Estimates, from a fitted model

For each compound: ML-estimated band gap [eV]; ML-estimated compression modulus [GPa]
Zn₀.₁Mn₀.₉Ga₂Se₄ = 2.53 44.2
SrNd₂MnO₅ (P4̄b2) = 2.73 119
Na₂ZnBPS₆ = 3.38 24.9
HLaSe = 2.16 73
La₀.₆₃Y₀.₃₇H₃ = 2.17 71
Ba3La3(Fe3O7)2 = 1.46 114
Cs₂Rb₂TiS₄ = 3.06 16.8
Cr₀.₉Li₄.₁TeO₆ = 2.76 97
LaBr₀.₈₅Cl₀.₁₅O = 5.42 59
TlAg₂Ce₃Se₆ = 1.55 51
TiRhSb = 1.44 139
Ba3ScRhO6 = 2.47 117
Zr6H2O13 (C2/m) = 5.07 167
Na₀.₅GePb₁.₇₅S₃.₄Se₀.₆ = 1.87 33.7
HfSnSe3 = 0.98 30.7
InSb0.1P0.9 = 1.12 66